Rough figures, taken from calculations and perturbed at random.

In approximate PBE0, the E(0/-2) - E_VBM associated with Ge on Zr's site next to Ti on Zr's site in monoclinic ZrO2 (P21/c) is about 4.1 eV.
Question: For Mo on W's site next to interstitial H in 2H-WS2 (P63/mmc), what is the E(0/-1) - E_VBM in approximate HSE06? Answer: 1.34 eV.
For the E(0/-1) - E_VBM for Be substituting for In in bixbyite indium oxide (Ia-3), the approximate r2SCAN value is about 0.99 eV.
Method: approximate r2SCAN; property: E(+3/+2) - E_VBM; structure: Si substituting for Zr complexed with C substituting for O in baddeleyite (zirconia); value: 1.92 eV.
In approximate r2SCAN, the E(+2/0) - E_VBM associated with a H interstitial complexed with Sb at a substitutional site in diamond cubic silicon (Fd-3m) is -0.16 eV.
Within approximate r2SCAN, the E(0/-1) - E_VBM for Y substituting for Ge complexed with N substituting for O in α-quartz germanium dioxide (remark: N_O–Y_Ge can rearrange into a lower defect) comes to about 2.5 eV.
The value we adopt for the approximate HSE06 E(-1/-2) - E_VBM of a missing Ga atom complexed with Be substituting for Ga in cubic gallium arsenide (remark: Be_Ga–v_Ga can rearrange into a lower defect) is 0.44 eV.
